Estimates for ideal, clean interfaces

{"compound": "Pnma lead chloride (001) with a P6₃/mmc SrAgP (101̄2) overlayer", "method": "ML-estimated r2SCAN+rVV10", "work of interfacial separation [J/m^2]": 0.88}
{"compound": "P4/nmm bismuth oxyfluoride (001) with a Pm3̄m NdZn (111) overlayer", "method": "ML-estimated r2SCAN+rVV10", "remark": "this method failed a lab check: work of separation", "work of interfacial separation [J/m^2]": 1.77}
{"compound": "AgMg(110) on B-ended MgB2(10−14) (aluminium diboride structure)", "method": "ML-estimated r2SCAN+rVV10", "remark": "this method has passed no lab check, and failed one on pairs that react", "work of separation (WoS) [J/m^2]": 1.75}
{"compound": "Pm-3m BaNbO3(100) on Cmmm Ta5B6(010)", "method": "ML-estimated r2SCAN+rVV10", "work of interfacial separation [J/m^2]": 2.55}
{"compound": "Im3̄m cesium (110) with a Pa3̄ palladium diarsenide (110) overlayer", "method": "ML-estimated r2SCAN+rVV10", "work of interfacial separation [J/m^2]": 1.1}
{"compound": "interface between silver (001) and polar orthorhombic hafnia-type hafnium oxide (110)", "method": "ML-estimated r2SCAN+rVV10", "remark": "this method failed a lab check: a work of adhesion's change between two substrates", "work of separation (WoS) [J/m^2]": 1.02}
{"compound": "Pm-3m HoTl(111) on Fd-3m PrPt2(111)", "method": "ML-estimated r2SCAN+rVV10", "work of interfacial separation [J/m^2]": 3.46}
{"compound": "Pnma beryllium aluminate (100) with a R3̄m antimony (0001) overlayer", "method": "ML-estimated r2SCAN+rVV10", "remark": "this method failed a lab check: work of separation", "work of interfacial separation [J/m^2]": 0.51}
{"compound": "Pm3̄m yttrium hexaboride (110) with a P2₁/m tantalum triselenide (001) overlayer", "method": "ML-estimated r2SCAN+rVV10", "work of interfacial separation [J/m^2]": 1.1}
{"compound": "Pm3̄m LaPd₃ (111) with a Pm3̄m lanthanum hexaboride (111) overlayer", "method": "ML-estimated r2SCAN+rVV10", "work of interfacial separation [J/m^2]": 2.81}
{"compound": "P63mc MoN(11-20) on Fd-3m Co3O4(111)", "method": "ML-estimated r2SCAN+rVV10", "remark": "this method failed a lab check: work of separation", "work of interfacial separation [J/m^2]": 3.5}
{"compound": "P-31c Ti6O(0001) on Fm-3m Au(111)", "method": "ML-estimated r2SCAN+rVV10", "work of interfacial separation [J/m^2]": 4.63}
{"compound": "R3̄m KLaTe₂ (011̄2) with a Pnma bismuth trifluoride (010) overlayer", "method": "ML-estimated r2SCAN+rVV10", "work of interfacial separation [J/m^2]": 0.87}
{"compound": "Pm-3n V3Sb(110) on Fm-3m CaO(100)", "method": "ML-estimated r2SCAN+rVV10", "remark": "this method failed a lab check: work of separation", "work of interfacial separation [J/m^2]": 1.95}
{"compound": "R3̄m NaInSe₂ (101̄4) with an I4̄2d cadmium germanium arsenide (100) overlayer", "method": "ML-estimated r2SCAN+rVV10", "work of interfacial separation [J/m^2]": 0.58}
{"compound": "I4/mmm Sr₄As₂O (001) with a P4₂/ncm gold(I) bromide (001) overlayer", "method": "ML-estimated r2SCAN+rVV10", "work of interfacial separation [J/m^2]": 0.39}
{"compound": "Fd-3m ZnGa2O4(110) on I4mm Pb2ZrTiO6(100) [perovskite (110)]", "method": "ML-estimated r2SCAN+rVV10", "work of interfacial separation [J/m^2]": 2.83}
{"compound": "I4₁/amd SrCu₂O₂ (100) with a P6/mmm hafnium diboride (0001) overlayer", "method": "ML-estimated r2SCAN+rVV10", "remark": "this method failed a lab check: work of separation", "work of interfacial separation [J/m^2]": 2.76}
{"compound": "P6₃/mmc potassium arsenide (0001) with a Fm3̄m aluminum (100) overlayer", "method": "ML-estimated r2SCAN+rVV10", "remark": "this method failed a lab check: work of separation", "work of interfacial separation [J/m^2]": 0.52}
{"compound": "Fd3̄m carbon (110) with a Pn3̄m cuprous oxide (110) overlayer", "method": "ML-estimated r2SCAN+rVV10", "work of interfacial separation [J/m^2]": 2.72}
{"compound": "R3̄m thallium antimony telluride (101̄4) with a Pnnm ruthenium diantimonide (110) overlayer", "method": "ML-estimated r2SCAN+rVV10", "work of interfacial separation [J/m^2]": 0.66}
{"compound": "Pm3̄m ruthenium aluminide (111) with a P4/mmm FeNi (101) overlayer", "method": "ML-estimated r2SCAN+rVV10", "work of interfacial separation [J/m^2]": 4.24}
{"compound": "Fm-3m TaC(100) on Fm-3m Co(111)", "method": "ML-estimated r2SCAN+rVV10", "work of interfacial separation [J/m^2]": 3.06}
{"compound": "F4̄3m Li₂AgSb (110) with a Fm3̄m aluminum (111) overlayer", "method": "ML-estimated r2SCAN+rVV10", "remark": "this method failed a lab check: work of separation", "work of interfacial separation [J/m^2]": 1.07}